Estimates from a network trained on simulations for real and hypothetical materials (not first-principles results):

[ML-HSE06 + spin-orbit coupling] GaN/In0.0625Al0.75Ga0.1875N heterojunction on AlN(0001) (remark: this method failed a lab check): valence band lineup (first layer measured from the second layer) = 0.6 eV
[ML-r2SCAN] Li5HgZnP3 [P63mc]: high-frequency dielectric constant ε_∞ (r2SCAN) = 9
[ML-r2SCAN+rVV10 with HSE06 band edges] Ag2O (110) (Pn-3m)/SrTiO3 (100) (Pm-3m) interface, lattice match 2: valence band lineup (film measured from the substrate) = 1.1 eV
[ML-r2SCAN+rVV10] RbDyO2 (10-14) (R-3m)/CaHBr (001) (P4/nmm) (remark: this method failed a lab check): work of separation W_sep = 0.2 J/m^2
[ML-r2SCAN] Al4As3N [P-43m]: free-carrier plasma frequency = 1.2 eV
[ML-r2SCAN+rVV10] amorphous 62.2B2O3-18Y2O3-19.8SiO2 (mol%) (remark: a learned potential made the glass): per-atom formation energy = -2.9 eV/atom
[ML-HSE06] BaHf(AsO4)2 (101) surface [C2/m], from the bulk band edges: ionization potential = 8.6 eV
[ML-HSE06] amorphous Se54Al39Sr7 oxynitride with 8% N (remark: a learned potential made the glass): predicted band gap including tail states = 4.3 eV
[ML-r2SCAN+rVV10] Ag(NH3)Br [P2_1/m]: electron band mass = 0.4 mₑ
[ML-r2SCAN] Y5InGa2 [I4/mcm]: free-carrier plasma frequency = 1.7 eV
[ML-r2SCAN] Ca2Er2Mg5PdPt10 [I4mm]: ΔH_f = -1.0 eV/atom
[ML-r2SCAN+rVV10] BaMn2Bi2 [I4/mmm] (remark: without LO-TO splitting): maximum zone-center phonon frequency (no LO-TO splitting) = 185 1/cm
[ML-r2SCAN] MoB2 [P6/mmm]: mean linear CTE at 300 K = 7 ppm/K
[ML-r2SCAN with HSE06's shift] amorphous Ta21Sb7Se62Te10 (remark: a learned potential made the glass; this method failed a lab check): predicted E_g (Tauc) = 1.5 eV
[ML-r2SCAN] Ga3Ru/a-ZrO2 (remark: a learned potential made the glass): unrelaxed W_sep = 0.9 J/m^2
[ML-r2SCAN+rVV10] CaMg2Bi2 (0001) (P-3m1)/UN2 (111) (Fm-3m) (remark: this method failed a lab check): work of separation W_sep = 1.2 J/m^2